Machine-learning estimates, not calculations

ML-estimated r2SCAN+rVV10 gives α2-Ti$_3$Al (10$\bar{1}$0) on tetragonal BaZrN$_2$ (001) (remark: this method failed a lab check: work of separation) a W$_{sep}$ of 1.15 J/m^2.
ML-estimated r2SCAN+rVV10 predicts that cubic Cu$_3$Au (100) on hcp Os (0001) has a W$_{sep}$ of 4.33 J/m^2.
ML-estimated r2SCAN+rVV10 predicts that I4/mmm In(001) on I4/mcm Hf2Si(101) has a W$_{sep}$ of 2.3 J/m^2.
ML-estimated r2SCAN+rVV10 gives hexagonal LaZn$_5$ (11$\bar{2}$1) on AlB2-type YbSi$_2$ (11$\bar{2}$0) a W$_{sep}$ of 1.81 J/m^2.
ML-estimated r2SCAN+rVV10 gives RuAl (110)/N-terminated TaN (10$\bar{1}$2) (tungsten carbide type) (remark: this method has passed no lab check, and failed one on pairs that react) a W$_{sep}$ of 2.79 J/m^2.
ML-estimated r2SCAN+rVV10 gives cuprite Cu$_2$O (110) on orthorhombic BaPbO$_3$ (001) a W$_{sep}$ of 1.69 J/m^2.
ML-estimated r2SCAN+rVV10 predicts that Fddd InOF(100) on P3121 BeF2(10-11) has a W$_{sep}$ of 1.24 J/m^2.
ML-estimated r2SCAN+rVV10 gives orthorhombic Ru$_2$Si (100) on cubic GaAs (110) (remark: this method failed a lab check: work of separation) a W$_{sep}$ of 2.94 J/m^2.